Compound & Space group & Method & Remark & Result \\
\hline
BeLi4F6 & #9 & ML-r2SCAN & - & hole eff. mass 15 m0 \\
a-HfO2/HfTl interface & - & ML-r2SCAN & a learned potential made the glass; this method failed a lab check & effective work function 3.6 eV \\